Values estimated by a neural network for materials that may not exist (not simulated directly):

[ML-r2SCAN meta-GGA] DyCuS2 (Pnma): α_h = 1.4
[ML-r2SCAN meta-GGA] tetragonal NbAgF6 (P42/mcm): estimated dE_g/d ln V = 3.9 eV
[ML-r²SCAN+rVV10 shifted to the HSE06 gap] tetragonal B2TeSe4 (I4/m): direct-transition absorption onset at α = 10 × 10⁴ cm⁻¹ = 2.5 eV
[ML-r2SCAN meta-GGA] cubic V2Zr (Fd-3m): imaginary part of the interband dielectric function at 1.25 eV = 36
[ML-r²SCAN with HSE06 band edges] rhombohedral lithium metavanadate (LiVO3) (R-3), Cl on the O site (Cl_{O}) (remark: further charges may be stable): donor ionization energy (+/0) = 1.4 eV
[ML-r2SCAN meta-GGA] CsNi5AgP2 (P4/mmm): ρ = 6.6 g/cc
[ML-r2SCAN meta-GGA] orthorhombic In2AuPdLa (Cmmm): intensity reflection coefficient at 450 nm = 43 %
[ML-r2SCAN meta-GGA] monoclinic Al3ZnCa2 (Cm): Poisson's ratio ν = 0.19
[ML-r2SCAN meta-GGA] orthorhombic AgMg5Ca6 (Cmmm): solar absorptance of an opaque sample = 30 %
[ML-r2SCAN meta-GGA] Y4SiGe8 (Pmm2): imaginary part of the interband dielectric function at 5 eV = 9
[ML-r2SCAN meta-GGA] tetragonal ZnRhIrAu (I-4m2): cohesive energy with SOC = 4.2 eV/atom
[ML-r²SCAN+U] TaNi2RuWO10 (P21/c): phonon free energy at 200 K = 60 meV per atom
[ML-r2SCAN meta-GGA] cubic Nb13Na (Fm-3c): imaginary relative permittivity (2nk) at 633 nm = 25
[ML-r2SCAN meta-GGA] U2ZrN3 (P-3m1): ρ = 12 g/cc
[ML-r²SCAN+rVV10 and r²SCAN] Na2Ca5La3Bi2As3S3 (P-1): ν of the strongest IR band = 225 cm^-1
[ML-r2SCAN meta-GGA] cubic Sn3YSr4O12 (Im-3m): intensity reflection coefficient at 633 nm = 7 %